Crystal, Symmetry, System, Theory, Remark, (0/-1) defect level above the top of the valence band [eV]
wurtz-stannite CdAg₂SiS₄, -, S vacancy, ML-DD-RSH-CAM, further charges may be stable, 2.32
ordered InAs₀.₈P₀.₂, P4̄m2, P vacancy, ML-HSE, further charges may be stable, 0.65
magnesium diselenite (MgSe₂O₅), Pbcn, Cu on the Mg site, ML-HSE, further charges may be stable, 2.77
ABW-type AlRbSiO₄, -, vanadium on the Al site, ML-HSE, further charges may be stable, 5.34
β-calcium tetraborate, -, native O interstitial, ML-HSE, further charges may be stable, 4.15
CZGS (Cu₂ZnGeS₄), I4̄2m, Li on the Zn site, ML-r2SCAN with HSE06 band edges, further charges may be stable, 0.07
As2Se3, P21/c, P on Se's site, ML-DD-RSH-CAM, further charges may be stable, 1.00
barium tungstate (BaWO₄), I4₁/a, Pm on the W site, ML-r2SCAN with HSE06 band edges, further charges may be stable; 4f levels left out, 2.47
RbGaSe₃ (rubidium gallium selenide), P2₁/c, P on the Se site, ML-HSE, further charges may be stable, 1.08
SrAl2S4, Fddd, N on S's site, ML-HSE, further charges may be stable, 1.37
calcium molybdate (CaMoO₄), Cmcm, native O interstitial, ML-r2SCAN with HSE06 band edges, further charges may be stable, 3.44
Tl₅YO₄ (thallium yttrium oxide), Cmc2₁, Tl vacancy, ML-HSE, further charges may be stable, 0.26